iron(110)/ML platinum diselenide
functional: ML-r2SCAN+rVV10 with HSE06 band edges
remark: this method failed a lab check
electron barrier: 1.1 eV

titanium disulfide/ML phosphorene
functional: ML-r2SCAN+rVV10 with HSE06 band edges
remark: this method failed a lab check
electron barrier: 1.3 eV

PtTe/ML antimonene
functional: ML-r2SCAN+rVV10 with HSE06 band edges
remark: this method failed a lab check
electron barrier: 1.1 eV

tantalum(100)/ML molybdenum ditelluride
functional: ML-r2SCAN+rVV10 with HSE06 band edges
remark: this method failed a lab check
electron barrier: 0.7 eV

platinum(111)/ML hafnium diselenide
functional: ML-r2SCAN+rVV10 with HSE06 band edges
remark: this method failed a lab check
electron barrier: 0.5 eV

niobium disulfide/ML molybdenum disulfide
functional: ML-r2SCAN+rVV10 with HSE06 band edges
remark: this method failed a lab check
electron barrier: 1.7 eV

HfSiS/ML titanium trisulfide
functional: ML-r2SCAN+rVV10 with HSE06 band edges
remark: this method failed a lab check
electron barrier: 0.3 eV

1T-TaSe$_{2}$/ML lead iodide
functional: ML-r2SCAN+rVV10 with HSE06 band edges
remark: this method failed a lab check
electron barrier: 0.7 eV

antimony(01-12)/ML molybdenum disulfide
functional: ML-r2SCAN+rVV10 with HSE06 band edges
remark: this method failed a lab check
electron barrier: 0.3 eV

rhodium(110)/ML phosphorene
functional: ML-r2SCAN+rVV10 with HSE06 band edges
remark: this method failed a lab check
electron barrier: 0.6 eV

silver(100)/ML MoSi$_{2}$N$_{4}$
functional: ML-r2SCAN+rVV10 with HSE06 band edges
remark: this method failed a lab check
electron barrier: 0.1 eV

monolayer PdSe2 on Fe(110)
functional: ML-r2SCAN+rVV10 with HSE06 band edges
remark: this method failed a lab check
electron barrier: 1.1 eV

Nb$_{2}$CS$_{2}$/ML WSSe (Se side down)
functional: ML-r2SCAN+rVV10 with HSE06 band edges
remark: this method failed a lab check
electron barrier: 2.0 eV

gold(100)/ML platinum diselenide
functional: ML-r2SCAN+rVV10 with HSE06 band edges
remark: this method failed a lab check
electron barrier: 0.9 eV

palladium ditelluride/ML bismuth oxychloride
functional: ML-r2SCAN+rVV10 with HSE06 band edges
remark: this method failed a lab check
electron barrier: 0.1 eV

monolayer α-In2Se3 (octahedral In down) on RuO2(110)
functional: ML-r2SCAN+rVV10 with HSE06 band edges
remark: this method failed a lab check
electron barrier: 0.1 eV

iridium oxide (110)/ML antimony telluride
functional: ML-r2SCAN+rVV10 with HSE06 band edges
remark: this method failed a lab check
electron barrier: 0.1 eV

gold(111)/ML molybdenum ditelluride
functional: ML-r2SCAN+rVV10 with HSE06 band edges
remark: this method failed a lab check
electron barrier: 0.6 eV

zirconium silicon telluride/ML tin diselenide
functional: ML-r2SCAN+rVV10 with HSE06 band edges
remark: this method failed a lab check
electron barrier: 0.2 eV

monolayer WSe2 on W(111)
functional: ML-r2SCAN+rVV10 with HSE06 band edges
remark: this method failed a lab check
electron barrier: 0.7 eV

Ta$_{2}$Se/ML indium monoselenide
functional: ML-r2SCAN+rVV10 with HSE06 band edges
remark: this method failed a lab check
electron barrier: 0.1 eV

iron(110)/ML tungsten diselenide
functional: ML-r2SCAN+rVV10 with HSE06 band edges
remark: this method failed a lab check
electron barrier: 0.8 eV

titanium nitride (110)/ML indium monoselenide
functional: ML-r2SCAN+rVV10 with HSE06 band edges
remark: this method failed a lab check
electron barrier: 0.6 eV

gallium(010)/ML h-BN
functional: ML-r2SCAN+rVV10 with HSE06 band edges
remark: this method failed a lab check
electron barrier: 3.3 eV

monolayer BiOI on PdBi2
functional: ML-r2SCAN+rVV10 with HSE06 band edges
remark: this method failed a lab check
electron barrier: -0.5 eV

chromium(110)/ML bismuth oxychloride
functional: ML-r2SCAN+rVV10 with HSE06 band edges
remark: this method failed a lab check
electron barrier: -0.3 eV

bismuth(0001)/ML h-BN
functional: ML-r2SCAN+rVV10 with HSE06 band edges
remark: this method failed a lab check
electron barrier: 2.8 eV

cobalt disilicide (111)/ML zirconium nitride chloride
functional: ML-r2SCAN+rVV10 with HSE06 band edges
remark: this method failed a lab check
electron barrier: 0.4 eV

tin(101)/ML zirconium trisulfide
functional: ML-r2SCAN+rVV10 with HSE06 band edges
remark: this method failed a lab check
electron barrier: 0.1 eV

hafnium nitride (100)/ML molybdenum diselenide
functional: ML-r2SCAN+rVV10 with HSE06 band edges
remark: this method failed a lab check
electron barrier: 0.4 eV

monolayer SnS on Pd(100)
functional: ML-r2SCAN+rVV10 with HSE06 band edges
remark: this method failed a lab check
electron barrier: 0.8 eV

yttrium(0001)/ML gallium(II) sulfide
functional: ML-r2SCAN+rVV10 with HSE06 band edges
remark: this method failed a lab check
electron barrier: 1.6 eV